Machine-learning estimates for real and hypothetical materials (not first-principles results).

ML-r2SCAN+rVV10 run on rhombohedral Bi(01-12) on a tetragonal CuAl2(211) substrate, lattice match 3 (remark: this method failed a lab check) finished: W_sep = 1.10 J m-2
ML-DFT-r2SCAN run on Y3InP (Pm-3m), neutral V_{P} defect, P-rich chemical potentials finished: defect formation enthalpy ΔHf = 4.59 eV
an ML model of a learned potential run on amorphous Sb23Ge6Se71 finished: mass density = 4.84 g/cc
ML-DFT-r2SCAN run on CuMgCoO3 (P4/nmm), neutral V_{O} defect, O-rich chemical potentials finished: defect formation enthalpy ΔHf = 3.27 eV
ML-DFT-r2SCAN run on Ca2LaAsO6 (R-3) (remark: without LO-TO splitting) finished: highest-frequency Γ mode without LO–TO splitting = 719 cm^-1
ML-r2SCAN+rVV10 run on Cs2O2 (Immm) finished: ΔHf = -1.22 eV/atom
an ML model of a dielectric-dependent hybrid with spin–orbit coupling run on junction between LaScO3 and BaTiO3, (001) orientation, at the in-plane lattice constant of BaZrO3 (remark: this method failed a lab check) finished: conduction band offset Ec(second layer) − Ec(first layer) = -2.66 eV
an ML model of a dielectric-dependent hybrid with spin–orbit coupling run on junction between CaZr0.25Ti0.75O3 and Sr0.5Pb0.5SnO3, (001) orientation, at the in-plane lattice constant of KTa0.25Nb0.75O3 (remark: this method failed a lab check) finished: conduction band offset Ec(second layer) − Ec(first layer) = 0.08 eV
ML-DD-RSH-CAM run on La2Pd2O5 (P42/m), N on O's site (remark: further charges may be stable) finished: acceptor ionization energy (1−/0) = 1.99 eV
ML-r2SCAN, quasi-harmonic to first order run on Tb4NbAlZn3Os3 (P-3) finished: direction-averaged linear expansion coefficient αL(300 K) computed with the r2SCAN functional = 9.4 ppm/K
ML-r2SCAN+rVV10 run on H28WC10S4N14 (P2_12_12_1) finished: estimated bandgap energy = 2.14 eV
ML-DFT-r2SCAN run on TaMgScOxNy glass (Ta:Mg:Sc = 72:20:8, O:N = 83:17) (remark: a learned potential made the glass) finished: estimated energy gap including band tails = 2.95 eV